Ti4AuC2Si in P-6m2; ML-r²SCAN; Debye velocity: 3.96 km s⁻¹